Properties predicted by machine learning for real and hypothetical materials

* SbBr in C2/m, at 300 K: ML-r2SCAN+rVV10 median phonon scattering time for heat-carrying modes 5.3 ps
* rhombohedral Sr6Re2ON6 in R-3, at 300 K: ML-r²SCAN median phonon scattering time for heat-carrying modes 11.9 ps
* hexagonal lithium manganese lanthanum oxide (LiMnLaO3) in P-6, at 300 K: ML-r2SCAN+U median phonon scattering time for heat-carrying modes 7.6 ps
* hexagonal Be2TeSe in P-62m, at 300 K: ML-r2SCAN+rVV10 median phonon scattering time for heat-carrying modes 55 ps
* Rb5MgSbO6 in P-31c, at 300 K: ML-r²SCAN median phonon scattering time for heat-carrying modes 5.3 ps
* tetragonal Mg2GaPN4 in I-4, at 300 K: ML-r²SCAN median phonon scattering time for heat-carrying modes 33.4 ps
* rhombohedral lanthanum cobalt chromium oxide (La2CoCrO6) in R-3, at 300 K: ML-r2SCAN+U median phonon scattering time for heat-carrying modes 3.60 ps
* SrLu6GeRuO14 in P-1, at 300 K: ML-r²SCAN median phonon scattering time for heat-carrying modes 13.0 ps
* rhombohedral SbGeTe3 in R-3, at 300 K: ML-r2SCAN+rVV10 median phonon scattering time for heat-carrying modes 23.5 ps
* orthorhombic CsPSeS2 in Immm, at 300 K: ML-r2SCAN+rVV10 median phonon scattering time for heat-carrying modes 5.4 ps
* rhombohedral cesium erbium selenide (CsErSe2) in R-3m, at 300 K: ML-r²SCAN median phonon scattering time for heat-carrying modes 11.3 ps
* trigonal NiZnBe2(BO3)2F2 in P-3, at 300 K: ML-r²SCAN median phonon scattering time for heat-carrying modes 9.9 ps
* tetragonal SrV4O8(PO4)2 in I-42m, at 300 K: ML-r2SCAN+U median phonon scattering time for heat-carrying modes 3.95 ps
* orthorhombic calcium mercury oxide (Ca3HgO4) in I212121, at 300 K: ML-r²SCAN median phonon scattering time for heat-carrying modes 12.6 ps
* H2HfSi2O7 in P-1, at 300 K: ML-r²SCAN median phonon scattering time for heat-carrying modes 8.8 ps
* tetragonal Li2GaBO4 in I-4, at 300 K: ML-r2SCAN+U median phonon scattering time for heat-carrying modes 16.2 ps
* Y2FeSe4 in Fd-3m, at 300 K: ML-r²SCAN median phonon scattering time for heat-carrying modes 30.5 ps
* hexagonal LiGeBO3 in P-6, at 300 K: ML-r2SCAN+U median phonon scattering time for heat-carrying modes 13.9 ps
* monoclinic CaAc2Sc2AlBO10 in P21/c, at 300 K: ML-r²SCAN median phonon scattering time for heat-carrying modes 9.4 ps
* triclinic BaSrCaSi2O7 in P-1, at 300 K: ML-r²SCAN median phonon scattering time for heat-carrying modes 4.7 ps
* hexagonal potassium nickel beryllium fluoride (KNiBe3F9) in P-6c2, at 300 K: ML-r²SCAN median phonon scattering time for heat-carrying modes 2.63 ps
* monoclinic lithium cobalt platinum oxide (Li4CoPtO6) in C2, at 300 K: ML-r2SCAN+U median phonon scattering time for heat-carrying modes 6.3 ps
* trigonal Nd2TeO2 in P-3m1, at 300 K: ML-r2SCAN+rVV10 median phonon scattering time for heat-carrying modes 16.9 ps
* rhombohedral Ba6Re2OP6 in R-3, at 300 K: ML-r²SCAN median phonon scattering time for heat-carrying modes 18.9 ps
* rhombohedral gallium aluminum sulfide (Ga3AlS6) in R-3, at 300 K: ML-r²SCAN median phonon scattering time for heat-carrying modes 12.0 ps
* orthorhombic Nd4Hf2Te5S5 in Pnma, at 300 K: ML-r2SCAN+rVV10 median phonon scattering time for heat-carrying modes 10.6 ps
* triclinic vanadium chromium gallium oxide (V2CrGaO6) in P-1, at 300 K: ML-r2SCAN+U median phonon scattering time for heat-carrying modes 11.7 ps
* rhombohedral PdGeF6 in R-3, at 300 K: ML-r²SCAN median phonon scattering time for heat-carrying modes 14.0 ps
* Fr3In2Cl9 in R-3c, at 300 K: ML-r2SCAN+rVV10 median phonon scattering time for heat-carrying modes 8.0 ps
* monoclinic ZnCoH3BrO3 in Cm, at 300 K: ML-r2SCAN+U median phonon scattering time for heat-carrying modes 9.2 ps
* cubic Y-Au-Sn compound YAuSn in F-43m, at 300 K: ML-r²SCAN median phonon scattering time for heat-carrying modes 23.9 ps
* cubic Al6CdGeS8 in Fd-3m, at 300 K: ML-r²SCAN median phonon scattering time for heat-carrying modes 23.9 ps